At the ML-HSE06 with spin–orbit coupling level, a Ge/ZnTe heterostructure grown on GaAs(001) (remark: this method failed a lab check) shows a band offset CBM(ZnTe) − CBM(Ge) of 0.53 eV.

According to ML-HSE06 with spin–orbit coupling, a GaAs0.125Sb0.875/In0.8125Ga0.1875As0.375Sb0.625 heterostructure grown on GaSb(001) (remark: this method failed a lab check) has a band offset CBM(In0.8125Ga0.1875As0.375Sb0.625) − CBM(GaAs0.125Sb0.875) of -0.37 eV.